Estimates, from a fitted model

ML-estimated transverse velocity [km s⁻¹]
Cs4Nb2Te11: 1.2
Ca<sub>8</sub>Bi<sub>4</sub>H<sub>2</sub>O: 2.3
Co2AlN: 4.1
YMnNi<sub>2</sub>As<sub>2</sub>: 2.7
I<sub>2</sub>O<sub>7</sub>: 2.3
K3BAs2: 1.8
Y<sub>3</sub>Bi<sub>2</sub>AsS<sub>5</sub>: 2.2
cubic HfC<sub>0.8245</sub>In<sub>0.1455</sub> [Fm-3m, cubic]: 3.4
Zr<sub>3</sub>GeC: 3.6
Ni<sub>0.99</sub>Pd<sub>0.01</sub>: 3.1
Zr<sub>0.2</sub>Ti<sub>0.8</sub>CoSb: 3.2
Ba<sub>3</sub>Lu<sub>2</sub>Ni<sub>5</sub>S<sub>11</sub>: 2.4
Ag<sub>2</sub>S<sub>0.02</sub>Se<sub>0.98</sub>: 1.2
CdSbGa: 1.8
PdI0.7Ba0.3: 1.5
BiInTe<sub>3</sub>: 1.4
Mg<sub>4</sub>Sb<sub>8.1</sub>V<sub>3.9</sub>: 2.4
Mg<sub>2</sub>Ge<sub>0.0316</sub>Si<sub>0.7584</sub>Sn<sub>0.2</sub>Sb<sub>0.01</sub>: 4.2
BiGeSe<sub>3</sub>: 1.6
Ag2Se0.97S0.03: 1.2
K<sub>3.2</sub>Cs<sub>0.8</sub>HgP<sub>2</sub>: 1.6
Na<sub>0.968</sub>Ca<sub>0.032</sub>Al<sub>0.95</sub>Mg<sub>0.05</sub>Si<sub>2</sub>Te<sub>6</sub>: 1.5
Nb<sub>2</sub>GeN: 3.5
F2: 1.4
Nb<sub>2</sub>PtSe<sub>7</sub>: 1.9
Bi<sub>2</sub>YbS: 1.5
Cu2Ga0.08Ge0.92Se3: 2.0
Hf0.8Gd0.2O1.909: 3.2
Cu<sub>2.7</sub>Ag<sub>0.3</sub>SbSe<sub>4</sub>: 1.9
P<sub>3</sub>Se<sub>2</sub>S: 1.7
Sr<sub>3</sub>Fe: 1.5
Ta<sub>2</sub>AlN: 3.1